# Surrogate-model predictions for materials that may not exist (not simulated directly)

Calculations on the strontium palladium zinc silicide Sr2PdZn4Si3 (No. 115) with ML-r2SCAN meta-GGA yield an imaginary part of the dielectric constant at a wavelength of 633 nm of 17.2.
Calculations on Y7MnAlCuAg (No. 15) with ML-r2SCAN meta-GGA yield an imaginary part of the dielectric constant at a wavelength of 633 nm of 14.9.
With ML-r2SCAN meta-GGA, we obtain for La2Y4Mg8PtRh2 (No. 51) an imaginary part of the dielectric constant at a wavelength of 633 nm of 15.6.
Calculations on intermetallic Ta2VRu3 (No. 51) with ML-r2SCAN meta-GGA yield an imaginary part of the dielectric constant at a wavelength of 633 nm of 32.6.
With ML-r²SCAN+rVV10, we obtain for NiAsTe4 (P2/m) an imaginary part of the dielectric constant at a wavelength of 633 nm of 22.1.
Calculations on Ga3Ni3S4 (R-3m) with ML-r2SCAN meta-GGA yield an imaginary part of the dielectric constant at a wavelength of 633 nm of 10.8.
Calculations on Ca6Al6AgSnAu7 (No. 7) with ML-r2SCAN meta-GGA yield an imaginary part of the dielectric constant at a wavelength of 633 nm of 15.8.
With ML-r2SCAN meta-GGA, we obtain for intermetallic CrNiMgPt (No. 47) an imaginary part of the dielectric constant at a wavelength of 633 nm of 24.9.
With ML-r2SCAN meta-GGA, we obtain for intermetallic MnCoGa (No. 214) an imaginary part of the dielectric constant at a wavelength of 633 nm of 20.0.
Calculations on Y6In2Au (C2/m) with ML-r2SCAN meta-GGA yield an imaginary part of the dielectric constant at a wavelength of 633 nm of 16.4.
Calculations on intermetallic Sc7ZnInGa (No. 139) with ML-r2SCAN meta-GGA yield an imaginary part of the dielectric constant at a wavelength of 633 nm of 15.0.
Calculations on Sc2Ag6IrGa (C2/m) with ML-r2SCAN meta-GGA yield an imaginary part of the dielectric constant at a wavelength of 633 nm of 19.5.